According to ML-r2SCAN, HfIn2SnPd2Au [C2, no. 5] has a shear modulus G of 39 GPa.